A fitted model's guesses for materials that may not exist.

Calculations on Hf2N (space group Fd-3m) with ML-r²SCAN yield an atomic volume of 15.4 Å3/atom.

With ML-r²SCAN, we obtain for Ba4ZnIr3O12 (space group R-3m) an atomic volume of 14.0 Å3/atom.

Calculations on PtSn3O5 (space group C2/c) with ML-r2SCAN+rVV10 yield an atomic volume of 14.2 Å3/atom.

Calculations on AgAuAl2S4 (space group I-42m) with ML-r²SCAN yield an atomic volume of 21.1 Å3/atom.

With ML-r²SCAN, we obtain for Nb4Ir15Pt5O4 (space group P4/mmm) an atomic volume of 14.2 Å3/atom.

With ML-r²SCAN, we obtain for BiRuAu4Al3 (space group Cmcm) an atomic volume of 18.4 Å3/atom.

With ML-r²SCAN, we obtain for SrTiGeO5 (space group Pnma) an atomic volume of 12.8 Å3/atom.

Calculations on CoVCrO6 (space group P-1) with ML-r2SCAN+U+rVV10 yield an atomic volume of 9.95 Å3/atom.

With ML-r²SCAN, we obtain for K3CaYZrSb4 (space group P1) an atomic volume of 37.5 Å3/atom.

With ML-r2SCAN+rVV10, we obtain for C10H12Gd2N10O2 (space group P21/c) an atomic volume of 10.4 Å3/atom.

Calculations on LaZr6Si2 (space group P4/mmm) with ML-r²SCAN yield an atomic volume of 22.4 Å3/atom.

Calculations on Cd8Sr2V6O25 (space group P3) with ML-r²SCAN yield an atomic volume of 13.8 Å3/atom.